At the ML-DFT-r2SCAN level, intermetallic Ca₂Au₈Cd₃Ag (C222, No. 21) shows an absorptance averaged over the solar spectrum in the opaque limit of 28.1 %.
At the ML-r²SCAN+rVV10 level, TiGeTe₄ (P2/m, No. 10) shows an absorptance averaged over the solar spectrum in the opaque limit of 55.3 %.